Formula	Space group	Method	Remark	Result
a-SiO2/a-HfO2 interface with Ca–Pr oxide interlayer (cation ratio 75:25)	-	ML-DFT-r2SCAN	a learned potential made the glass; this method failed a lab check; the HfO2 is largely crystalline	threshold voltage shift -0.824 V
Sr5Si3 on Ge(001)	-	ML-r²SCAN with HSE06 band edges	this method failed a lab check	n-type SBH 0.47 eV
amorphous In0.9Hf0.1O0.94N0.4 on 4H-SiC	-	ML-r²SCAN with hybrid band edges	a learned potential made the glass; this method failed a lab check	conduction-band offset ΔE_c (In0.9Hf0.1O0.94N0.4 relative to 4H-SiC) -1.85 eV
Hf0.9Be0.1O1.9 on GaN	-	ML-r²SCAN with hybrid band edges	a learned potential made the glass; this method failed a lab check	conduction-band offset ΔE_c (Hf0.9Be0.1O1.9 relative to GaN) 1.93 eV
orthorhombic GeIn3La4	Pmm2, No. 25	ML-DFT-r2SCAN	-	E_form -0.72 eV/atom
orthorhombic Si2Te5	Cmc21, No. 36	ML-r²SCAN+rVV10	-	κ_L (avg., isotopically pure, 300 K, r2SCAN-BTE) 1.48 W m⁻¹ K⁻¹
tetragonal Be2H2S	I-42d, No. 122	ML-DFT-r2SCAN	-	E_form -0.50 eV/atom
Sr4Sb2O9	C2	ML-DFT-r2SCAN	-	estimated band gap 3.20 eV
BaAgAs2	Pnma	ML-DFT-r2SCAN	-	G-modulus 22.9 GPa
BaTiO3/Sr0.5Pb0.5Hf0.75Ti0.25O3 (substrate: PbTiO3(001))	-	an ML model of a dielectric-dependent hybrid + spin-orbit coupling	this method failed a lab check	valence band offset of BaTiO3 with respect to Sr0.5Pb0.5Hf0.75Ti0.25O3 -0.68 eV
La2Sn5/AlGaN2(0001) interface	-	ML-r²SCAN with HSE06 band edges	this method failed a lab check	n-type SBH 1.51 eV
NiZrF6	Fm-3m	ML-r²SCAN+U	-	valence-band hole effective mass 16.4 m0